* orthorhombic TaCu3Te2Sb2 (Cmm2, no. 35): ML-r2SCAN meta-GGA high-frequency dielectric constant 11.6
* RhSnSbO6 (P42nm): ML-r2SCAN meta-GGA high-frequency dielectric constant 5.42
* monoclinic Zn14Ga14Te21MoSe11 (P2_1/m, no. 11): ML-r2SCAN and r2SCAN+rVV10 high-frequency dielectric constant 8.6
* Ba2MnS4 (P1): ML-r2SCAN+U and HSE06 high-frequency dielectric constant 6.48
* NaTlTiO3 (C2/c): ML-HSE06 hybrid DFT high-frequency dielectric constant 4.30
* monoclinic ScY2Rb3Se3S3 (C2/m, no. 12): ML-HSE06, on the structure from r2SCAN HSE06 electronic dielectric constant 4.72
* Sr5CaS6 (C2/m): ML-r2SCAN and r2SCAN+rVV10 high-frequency dielectric constant 4.37
* trigonal Ag2CuK3S6 (P3m1, no. 156): ML-r2SCAN meta-GGA high-frequency dielectric constant 5.44
* monoclinic Al2MgSiAs4 (C2/m, no. 12): ML-r2SCAN meta-GGA r2SCAN electronic dielectric constant 8.8
* tetragonal Hg7SrRb16F32 (P4/mmm, no. 123): ML-r2SCAN and HSE06 high-frequency dielectric constant 2.19
* monoclinic BiY2Rb3Se6 (C2/m, no. 12): ML-HSE06 hybrid DFT high-frequency dielectric constant 5.54
* orthorhombic ZnLu2Se4 (Pnma, no. 62): ML-HSE06 hybrid DFT high-frequency dielectric constant 6.11